Estimated by a model fitted to DFT

formula & space group & system & method & migration barrier [eV] \\
\hline
monoclinic HfO$_{2}$ & P2$_{1}$/c, no. 14 & chromium hopping between interstitial positions, q=+2 & surrogate r²SCAN & 2.79 \\